Estimated by a model fitted to DFT

Crystal; Space group; System; Method; Remark; Result
rock-salt MgO; -; boron-on-magnesium substitution complexed with an interstitial beryllium atom; surrogate HSE06 hybrid DFT; shallow levels aren't counted; charge-state transition level (3+/+) referenced to the VBM 3.89 eV
wurtzite ZnO; P63mc, hexagonal; yttrium diffusing interstitially, charge state +3; ML-r2SCAN meta-GGA; -; migration barrier 1.23 eV
zinc-blende ZnTe; F-43m, cubic; V_Te-mediated Ga_Te diffusion, charge state +1; ML-estimated r2SCAN meta-GGA; -; migration barrier 1.57 eV
ferroelectric orthorhombic HfO2; -; interstitial nickel atom complexed with an interstitial vanadium atom; estimated HSE06 hybrid DFT; shallow levels aren't counted; charge-state transition level (4+/3+) referenced to the VBM 2.26 eV
zircon-type HfSiO4; -; niobium-on-silicon substitution complexed with a vacancy on the hafnium sublattice; surrogate HSE06 hybrid DFT; -; pair binding energy (> 0 is attractive) for Nb_Si⁺ + V_Hf⁺ -> (Nb_Si-V_Hf)²⁺ 0.73 eV
diamond-cubic Ge; -; substitutional antimony impurity complexed with an interstitial potassium atom; ML-HSE06 hybrid DFT; -; pair binding energy (> 0 is attractive) for Sb_Ge⁺ + K_i⁺ -> (Sb_Ge-K_i)²⁺ -0.25 eV
wurtzite BeO; -; vacancy on the beryllium sublattice complexed with an interstitial lithium atom; ML-predicted HSE06 hybrid DFT; -; pair binding energy (> 0 is attractive) for V_Be⁰ + Li_i⁺ -> (V_Be-Li_i)⁺ 1.59 eV
2H-MoS2; -; interstitial copper atom complexed with an interstitial iron atom; ML-estimated HSE06 hybrid DFT; -; pair binding energy (> 0 is attractive) for Cu_i⁺ + Fe_i⁺ -> (Cu_i-Fe_i)²⁺ -0.16 eV
hexagonal GaN; -; interstitial gallium complexed with an interstitial manganese atom; ML-estimated HSE06 hybrid DFT; shallow levels aren't counted; charge-state transition level (2+/+) referenced to the VBM 2.03 eV
rock-salt TaC; Fm-3m, cubic; V_C-mediated I_C diffusion; ML-predicted r2SCAN meta-GGA; -; migration barrier 3.9 eV
bixbyite Y2O3; -; zinc-on-yttrium substitution complexed with an interstitial sodium atom; estimated HSE06 hybrid DFT; shallow levels aren't counted; charge-state transition level (2+/+) referenced to the VBM 0.53 eV
InGaZnO4 (indium gallium zinc oxide); P2/m, monoclinic; hafnium-on-zinc substitution complexed with a sulfur-on-oxygen substitution, an ordered alloy; ML-HSE06 hybrid DFT; -; pair binding energy (> 0 is attractive) for Hf_Zn²⁺ + S_O²⁺ -> (Hf_Zn-S_O)⁴⁺ -1.14 eV
α-quartz SiO2; P3221, trigonal; gallium diffusing interstitially, charge state +1; ML-estimated HSE06 hybrid DFT; -; migration barrier 0.37 eV
monoclinic ZrO2; -; tungsten-on-zirconium substitution complexed with an interstitial nitrogen atom; ML-estimated HSE06 hybrid DFT; -; pair binding energy (> 0 is attractive) for neutral defects 2.14 eV
hexagonal BN; P63/mmc, hexagonal; chromium diffusing interstitially, charge state +1; ML-HSE06 hybrid DFT; -; migration barrier 0.38 eV
HfZrO4 (hafnium zirconium oxide); Pc, monoclinic; silver-on-hafnium substitution complexed with interstitial zirconium, an ordered alloy; ML-estimated HSE06 hybrid DFT; shallow levels aren't counted; charge-state transition level (−/2−) referenced to the VBM 4.86 eV
4H-SiC; -; bismuth-on-silicon substitution complexed with an interstitial copper atom; ML-predicted HSE06 hybrid DFT; -; pair binding energy (> 0 is attractive) for Bi_Si⁻ + Cu_i⁻ -> (Bi_Si-Cu_i)²⁻ 0.07 eV
fluorite-type CaF2; Fm-3m, cubic; V_Ca-mediated Y_Ca diffusion, charge state -1; ML-estimated r2SCAN meta-GGA; -; migration barrier 2.82 eV
bixbyite In2O3; Ia-3, cubic; beryllium-on-indium substitution complexed with an interstitial nitrogen atom; ML-HSE06 hybrid DFT; -; pair binding energy (> 0 is attractive) for Be_In⁻ + N_i²⁺ -> (Be_In-N_i)⁺ 2.26 eV
diamond cubic Si; -; substitutional silver impurity complexed with a substitutional indium impurity; ML-predicted HSE06 hybrid DFT; shallow levels aren't counted; charge-state transition level (0/−) referenced to the VBM 0.67 eV
LaAlO3; R-3c; H migration by the interstitial mechanism, rhombohedral, charge -1; surrogate r2SCAN meta-GGA; -; migration barrier 1.09 eV
anatase TiO2; I41/amd, tetragonal; zinc diffusing interstitially, charge state 0; ML-estimated r2SCAN meta-GGA; -; migration barrier 0.86 eV
sapphire (Al2O3); -; phosphorus-on-oxygen substitution complexed with a selenium-on-oxygen substitution; ML-HSE06 hybrid DFT; -; pair binding energy (> 0 is attractive) for P_O²⁺ + Se_O⁺ -> (P_O-Se_O)³⁺ 1.87 eV
2H-WSe2; P63/mmc; interstitial Li next to interstitial N; ML-HSE06 hybrid DFT; -; pair binding energy (> 0 is attractive) for Li_i⁺ + N_i⁰ -> (Li_i-N_i)⁺ 0.36 eV
antiferrodistortive SrTiO3; -; interstitial carbon atom complexed with an interstitial sodium atom; ML-HSE06 hybrid DFT; -; pair binding energy (> 0 is attractive) for C_i⁰ + Na_i⁺ -> (C_i-Na_i)⁺ 0.19 eV
zinc-blende AlAs; F-43m, cubic; palladium diffusing interstitially, charge state 0; estimated r2SCAN meta-GGA; -; migration barrier 0.48 eV
zinc-blende CdTe; F-43m, cubic; V_Te-mediated N_Te diffusion, charge state +2; ML-HSE06 hybrid DFT; -; migration barrier 1.43 eV
beta-Si3N4; P63/m; Lu on Si's site next to Ti on Si's site; surrogate HSE06 hybrid DFT; -; pair binding energy (> 0 is attractive) for Lu_Si⁺ + Ti_Si⁰ -> (Lu_Si-Ti_Si)⁺ 0.4 eV
rutile GeO2; P42/mnm, tetragonal; bromine diffusing interstitially, charge state -1; surrogate r2SCAN meta-GGA; -; migration barrier 0.4 eV
sinoite (Si2N2O); -; iodine-on-nitrogen substitution complexed with an interstitial manganese atom; ML-estimated HSE06 hybrid DFT; -; pair binding energy (> 0 is attractive) for I_N⁰ + Mn_i⁻ -> (I_N-Mn_i)⁻ 0.93 eV
cubic GaSb; -; zirconium-on-gallium substitution complexed with a zirconium-on-gallium substitution; surrogate HSE06 hybrid DFT; -; pair binding energy (> 0 is attractive) for Zr_Ga⁺ + Zr_Ga⁺ + 2 e⁻ -> (Zr_Ga-Zr_Ga)⁰ -0.05 eV
zinc-blende SiGe; -; platinum-on-silicon substitution complexed with an interstitial sodium atom, an ordered alloy; estimated HSE06 hybrid DFT; -; pair binding energy (> 0 is attractive) for Pt_Si²⁻ + Na_i⁺ -> (Pt_Si-Na_i)⁻ 0.83 eV